Approximate values from a learned model (not first-principles results)

Formula, Space group, Case, Functional, Remark, Result
1L-ZrS₃ in contact with magnesium(0001), -, -, ML-r2SCAN+rVV10, -, unrelaxed work of separation 2.6 J/m²
pentatungsten trisilicide–c-BN(110) interface, -, -, ML-r²SCAN, -, interface energy 3.9 J/m²
orthorhombic MoNiO₉P₂Zn, Pnma, "vacancy-mediated Mo self-diffusion, ion charge: 3, path: the easiest", ML-r2SCAN+U on a learned potential's paths, -, migration barrier 2.4 eV
Nb₃Si₂(110) contact to hafnium silicate (110), -, -, ML-r2SCAN+rVV10 with HSE06 band edges, this method failed a lab check, electron barrier 2.2 eV
ZrNi₂Si₂–AlGaN₂(101̄0) interface, -, -, ML-r2SCAN with HSE06 band edges, this method failed a lab check, electron barrier 1.4 eV
LaCuGa2Pd4, P4/mmm, -, ML-r²SCAN, -, shear modulus 31 GPa
strontium sulfide (100) with a tetragonal yttrium disilicide (001) overlayer, -, -, ML-r2SCAN+rVV10, this method failed a lab check, work of separation 0.6 J/m²
MnVO4·H2O, C2/c, -, ML-HSE06, -, electronic permittivity 3.8
orthorhombic Cd₆Mg₂Rh₂Se₁₂Sr, Pmn2₁, -, ML-HSEsol, without LO-TO splitting, top optical phonon 313 cm-1
tetragonal O₁₅S₃U₂, I4₁22, -, ML-GW (G0W0 from r2SCAN), -, estimated band gap 5.3 eV
hexagonal In₃Sn₃Zr₁₀, P6̄2m, -, ML-r²SCAN, -, energy of formation -0.5 eV/atom
TaB on InGaP2(110), -, -, ML-r2SCAN with HSE06 band edges, this method failed a lab check, electron barrier 0.8 eV
monoclinic F₅FePb, C2/c, -, ML-HSE06, -, estimated band gap 4.1 eV
CaFeVO5, C2/c, -, ML-r²SCAN, -, hole mass 2.8 m_e
amorphous 62SiO₂–38TiO₂ (mol%), -, -, ML-r²SCAN, a learned potential made the glass, estimated gap with tail states 3.4 eV
amorphous 56SiO₂–34.1CaO–9.9In₂O₃ (mol%), -, -, ML-r²SCAN, a learned potential made the glass, static dielectric constant 9